Estimates for ideal, clean interfaces

With surrogate r2SCAN+rVV10, we obtain for hexagonal TiB2 (10-12)/cubic Ti2C (100) a work of separation per unit area of 4.2 J/m².
Calculations on P63/mmc Hf(10-10) on Fm-3m KCl(100) with surrogate r2SCAN+rVV10 (remark: this method failed a lab check: work of separation) yield a work of separation per unit area of 0.56 J/m².
Calculations on cubic Laves phase NdMg2 (111)/cubic NbO (110) with surrogate r2SCAN+rVV10 yield a work of separation per unit area of 2.18 J/m².
With surrogate r2SCAN+rVV10, we obtain for Zr(0001) on Ga2O3(010) (β-gallia structure) (remark: this method failed a lab check: a work of adhesion's change between two substrates) an interface separation energy of 4.22 J/m².
With surrogate r2SCAN+rVV10, we obtain for hexagonal Hf5Ge3 (10-10)/cubic ScAs (100) a work of separation per unit area of 2.39 J/m².
Calculations on orthorhombic AuSn4 (110)/cubic V3Ge (110) with surrogate r2SCAN+rVV10 yield a work of separation per unit area of 3.45 J/m².
With surrogate r2SCAN+rVV10, we obtain for orthorhombic Zr3AlN (010)/cubic LaMg (110) a work of separation per unit area of 2.36 J/m².
Calculations on Im-3m Na(110) on P4/mbm V3B2(201) with surrogate r2SCAN+rVV10 yield a work of separation per unit area of 1.4 J/m².